Surrogate-model predictions

- layered antiperovskite Na4OI2(001) with a pyrite-type PdSb2(100) overlayer: estimated r2SCAN+rVV10 (remark: this method failed a lab check: work of separation) work of separation W_sep 0.29 J/m2
- I4/mmm In(101) on Pm-3m LaZn(111): estimated r2SCAN+rVV10 work of separation W_sep 2.08 J/m2
- I4/m Hf5Te4(110) on I41md TaP(001): estimated r2SCAN+rVV10 work of separation W_sep 2.59 J/m2
- CsCl-type YbIn(110) with a delafossite PtCoO2(01-12) overlayer: estimated r2SCAN+rVV10 work of separation W_sep 2.53 J/m2
- I4/mcm TiSb2(112) on P-62m Pd2Ge(11-21): estimated r2SCAN+rVV10 work of separation W_sep 2.01 J/m2
- trigonal Ag2BaS2(0001) with a cubic Co2MnSi(111) overlayer: estimated r2SCAN+rVV10 (remark: this method failed a lab check: work of separation) work of separation W_sep 1.83 J/m2
- TiSi2-type RuAl2(001) with a rhombohedral Al2O3(0001) overlayer: estimated r2SCAN+rVV10 work of separation W_sep 1.65 J/m2
- cubic Cs2SnCl6(100) with a hexagonal Sm(0001) overlayer: estimated r2SCAN+rVV10 (remark: this method failed a lab check: work of separation) work of separation W_sep 0.42 J/m2